ML estimates:

When Ca4Nb3 (space group R-3m) is calculated with ML-DFT (r2SCAN), the interband part of Im ε(ω) at a photon energy of 0.5 eV is 62. We ran ML-DFT (r2SCAN) on Ca6 Fe20 Sn3 (space group Fm-3m) and found that its interband part of Im ε(ω) at a photon energy of 0.5 eV is 69. When Ga6 In5 Sn1 (space group Cmmm) is calculated with ML-DFT (r2SCAN), the interband part of Im ε(ω) at a photon energy of 0.5 eV is 116. When In1 Mg3 O6 (space group Cmmm) is calculated with ML-DFT (r2SCAN), the interband part of Im ε(ω) at a photon energy of 0.5 eV is 11.8. When Bi1 La2 Pd2 (space group P4/mbm) is calculated with ML-DFT (r2SCAN), the interband part of Im ε(ω) at a photon energy of 0.5 eV is 38.3. We ran ML-DFT (r2SCAN) on Co1 Ir9 V2 (space group P4/mmm) and found that its interband part of Im ε(ω) at a photon energy of 0.5 eV is 119. We ran ML-r2SCAN+rVV10 on Ba8In2AgBi3Au8 (space group Pmm2) and found that its interband part of Im ε(ω) at a photon energy of 0.5 eV is 22.1. We ran ML-r2SCAN+rVV10 on Ba3 Pt1 Rh2 Sr3 Zn3 (space group P-4m2) and found that its interband part of Im ε(ω) at a photon energy of 0.5 eV is 44.2. We ran ML-DFT (r2SCAN) on Hg1 Ho5 Ni2 (space group I4/mcm) and found that its interband part of Im ε(ω) at a photon energy of 0.5 eV is 75. When LaYSc2Bi4 (space group P4mm) is calculated with ML-r2SCAN+rVV10, the interband part of Im ε(ω) at a photon energy of 0.5 eV is 7.3. We ran ML-DFT (r2SCAN) on Cu4 Ga1 Mg1 (space group C2/m) and found that its interband part of Im ε(ω) at a photon energy of 0.5 eV is 62. We ran ML-DFT (r2SCAN) on TiCu4Al (space group F-43m) and found that its interband part of Im ε(ω) at a photon energy of 0.5 eV is 40.0. We ran ML-DFT (r2SCAN) on Al2 Cr3 Sc1 (space group P4mm) and found that its interband part of Im ε(ω) at a photon energy of 0.5 eV is 23.1. When Ba1 Co10 Ge12 Ni4 (space group Amm2) is calculated with ML-DFT (r2SCAN), the interband part of Im ε(ω) at a photon energy of 0.5 eV is 39.5. When N1 Ni3 Sc1 (space group Pm-3m) is calculated with ML-DFT (r2SCAN), the interband part of Im ε(ω) at a photon energy of 0.5 eV is 43.6. We ran ML-r2SCAN+U on Ce3NpSi8 (space group R-3m) and found that its interband part of Im ε(ω) at a photon energy of 0.5 eV is 70. We ran ML-DFT (r2SCAN) on Ir2 Mg8 Ni1 (space group C2/m) and found that its interband part of Im ε(ω) at a photon energy of 0.5 eV is 71. We ran ML-DFT (r2SCAN) on Ag1 In2 La4 Pd1 Y8 (space group Amm2) and found that its interband part of Im ε(ω) at a photon energy of 0.5 eV is 68. We ran ML-r2SCAN+rVV10 on Ge6AsSe3S2 (space group Fdd2) and found that its interband part of Im ε(ω) at a photon energy of 0.5 eV is 20.2. When Zr6Ta6TiGe3 (space group C2/m) is calculated with ML-DFT (r2SCAN), the interband part of Im ε(ω) at a photon energy of 0.5 eV is 95. When Ge4 Mg1 Pt3 Sr2 (space group P-4m2) is calculated with ML-DFT (r2SCAN), the interband part of Im ε(ω) at a photon energy of 0.5 eV is 59. We ran ML-DFT (r2SCAN) on YCuAuSi2 (space group I-4m2) and found that its interband part of Im ε(ω) at a photon energy of 0.5 eV is 15.4. We ran ML-DFT (r2SCAN) on Pt2Zn (space group Immm) and found that its interband part of Im ε(ω) at a photon energy of 0.5 eV is 50. We ran ML-DFT (r2SCAN) on Ba1 Ga3 Zn2 (space group C2/m) and found that its interband part of Im ε(ω) at a photon energy of 0.5 eV is 71.